# Learned estimates of DFT results for known or invented materials

Task: estimate the ML-r2SCAN+rVV10 shifted to the HSE06 gap result for C9F10WO9Sm [P-1] (remark: 4f levels left out).
Answer: predicted absorption onset relative to the band gap 0.108 eV

Task: estimate the ML-r2SCAN result for LiInPtO4 [Pnma].
Answer: highest LO frequency of the IR-active modes 706 cm-1

Task: estimate the ML-r2SCAN result for Zr2Ni12Si7 [P-3].
Answer: interband imaginary permittivity ε″ at 0.5 eV 74

Task: estimate the ML-r2SCAN+rVV10 result for a film of beryllium oxide (10-10) on Ti2AlC(0001).
Answer: shortest nearest-neighbor distance across the interface 2.08 angstrom